These calculated values have been blurred a little, so none is exact

β-Ga2O3 (C2/m), S on O's site next to S on O's site
functional: approximate HSE06
remark: S_O–S_O(+4) may not be converged; the host may rearrange around S_O–S_O(+4)
binding energy (positive if they attract) (S_O(+2) + S_O(+2) → S_O–S_O(+4)): -1.18 eV

m-hafnium(IV) oxide, defect pair of barium at the hafnium position and an oxygen vacancy defect
functional: approximate HSE06
binding energy (positive if they attract) (Ba_Hf(-2) + v_O(0) → Ba_Hf–v_O(-2)): 0.63 eV

low quartz (silicon(IV) oxide), defect pair of gallium at the silicon position and an interstitial potassium atom
functional: approximate HSE06
binding energy (positive if they attract) (between neutral defects): 7.65 eV

beta-trisilicon tetranitride, defect pair of carbon at the silicon position and a silicon vacancy defect
functional: approximate HSE06
remark: some electrons of C_Si–v_Si(-6) may be the host's own; C_Si–v_Si(-6) may not be converged; C_Si–v_Si can rearrange into a lower defect; C_Si(-4) can rearrange into a lower defect; some electrons of C_Si(-4) may be the host's own; C_Si(-4) may not be converged; v_Si(-4) may not be converged; v_Si can rearrange into a lower defect
binding energy (positive if they attract) (Fermi level at the conduction band's bottom): -1.73 eV

InGaZnO4 (P2/m), Si on Ga's site next to Sn on In's site, an ordered alloy
functional: approximate HSE06
binding energy (positive if they attract) (between neutral defects): -0.41 eV

gallium mononitride, defect pair of aluminum at the gallium position and boron at the gallium position
functional: approximate HSE06
binding energy (positive if they attract) (between neutral defects): 0.38 eV

zinc-blende GaAs (F-43m), Cu on Ga's site next to Ga on As's site
functional: approximate HSE06
remark: Cu_Ga–Ga_As can rearrange into a lower defect
binding energy (positive if they attract) (Cu_Ga(-1) + Ga_As(0) → Cu_Ga–Ga_As(-1)): 1.54 eV

zinc-blende SiGe (F-43m), defect pair of antimony at the silicon position and tin at the germanium position, an ordered alloy
functional: approximate HSE06
remark: Sn_Ge(0) can rearrange into a lower defect
binding energy (positive if they attract) (between neutral defects): 0.27 eV